Estimates, from a fitted model

Each compound, then its ML-estimated volume per atom [Å³ per atom]
SbAs3P4F6 19.7
Nd3Co29B10Ge4 11.0
BNH9Sb2 12.8
SrAg4S3 21
Bi3Ni5 16.8
NaHoCoWO6 11.5
Be2Al3Br9Cl4 30
Ca3MnH12Se2O17 10.3
CsNdMo2O8 16.5
P6/mmm CoB1.9O0.1 7.6
Pnma LiBeSi3HO8 10.8
P2_1/c C7H12BrF2CsO4 11.1
Ba4Ga2FeO6F4 15.6
Ba3P2 35
Y2MnS4 24
Ca2Si9Pt3 17.1
MgNbNi 16.0
Ia-3 H3AlN2 9.4
SrNd2CuO5 14.0
Cmmm SiMoO4 9.8
Pbca ZnH4CSeN 12.0
GeP2H16N0.24C5.76I2 13.0
Ti0.8Nb0.2B2 8.7
CaDy2O4 14.0
LiVNa2I2O9 14.1
NaBSe2O8 13.0
SiCrGaS3 20
P10Mn7I 15.3
C2/c LiAl0.3Fe0.7Si2O6 10.7
Ba6MnH6S2N4 19.5
AlBaOSb 25
strontium diselenite (SrSe2O5) 16.0